Approximate values from a learned model for materials that may not exist.

With an ML model of the study of adsorption in HSE06+D4 (starting from r2SCAN's structures), we obtain for Sr2Al3Co12HPt10(10-2) (P2/m) an E_ads of CO (HSE06+D4) of -1.9 eV. Calculations on NbN (100) (Fm-3m)/ScVO4 (101) (I4_1/amd) with ML-r2SCAN+rVV10 with HSE06 band edges (remark: this method failed a lab check) yield a Schottky barrier height for electrons of 0.3 eV.